Ru2Pd6Ga2Al13 in C2/m was studied in ML-r2SCAN, where its plasma frequency equals 4.0 eV.
Within ML-r2SCAN+rVV10, Ag4I3Br in I-42m is found to have a shear modulus of 4.6 GPa.
A dilute In impurity in face-centered cubic Au was studied in ML-r2SCAN, where its E_sol relative to the pure solute element equals -0.6 eV.
Within ML-HSE06, W3Fe2In3Cr2Ba6O24 in Pc is found to have an optical dielectric constant of 5.1.
Fm-3m CaSe(100) on Pm-3m Ca3BiN(110) was studied in ML-r2SCAN+rVV10 with HSE06 band edges, where its VBO (CaSe relative to Ca3BiN) equals -2.8 eV.
La3ZrSb4Ir4 in P-1 was studied in ML-r2SCAN, where its αV/3 at 300 K equals 9 10⁻⁶/K.
Fe7InP8O32 in P1 was studied in ML-HSE06, where its optical dielectric constant equals 2.5.
amorphous Y2O3-TiO2 (37.9 mol% Y2O3, balance TiO2) was studied in ML-r2SCAN+rVV10 (remark: a learned potential made the glass), where its ΔEf equals -3.7 eV/atom.
Zn migration by the vacancy mechanism in ZnCrO3 in P21/c (charge: 2, path: the easiest) was studied in ML-r2SCAN on a learned potential's paths, where its migration barrier equals 0.9 eV.
Within ML-r2SCAN, amorphous Ta0.4Si0.36Y0.24OxNy (N/(N+O) = 0.29) (remark: a learned potential made the glass) is found to have a predicted band gap Eg including band-tail states of 2.8 eV.
Within ML-r2SCAN with HSE06 band edges, Ca vacancy in Li2Ca5Si4S8 in P-3m1 (remark: further charges may be stable) is found to have a trap level Et − Ev (0/-) of 0.3 eV.
Within ML-r2SCAN+rVV10, Cd15La3SiTe11 in P2/m is found to have a K0 of 42 GPa.
Ga2Ge2O7 in C2/c was studied in ML-HSE06, where its optical dielectric constant equals 3.2.
Within ML-r2SCAN, AgCuZn12Nd2 in Amm2 (remark: 4f levels left out) is found to have a predicted Eg of 0.0 eV.
Within ML-r2SCAN, Hf8Co17Si14BS7 in Immm is found to have a shear modulus of 89 GPa.
Within ML-r2SCAN, Ru2CuO6 in P321 is found to have a ΔEf of -1.0 eV/atom.